Estimates for ideal, clean interfaces

1. wurtzite-kesterite Ag2ZnSiS4 (010) on top of rhombohedral NaRhO2 (10-14): ML-predicted r2SCAN+rVV10 work of separation 1 J/m²
2. Fd-3m LaRu2(110) on Ia-3 La2O3(110): ML-predicted r2SCAN+rVV10 (remark: this method failed a lab check: work of separation) work of separation 1.4 J/m²
3. La(001) on TiSi-ended Ti5Si3(10−11) (Mn5Si3 structure): ML-predicted r2SCAN+rVV10 (remark: this method has passed no lab check, and failed one on pairs that react) work of separation 2.6 J/m²
4. Cmcm NiB(010) on P42/mnm IrO2(110): ML-predicted r2SCAN+rVV10 work of separation 1.8 J/m²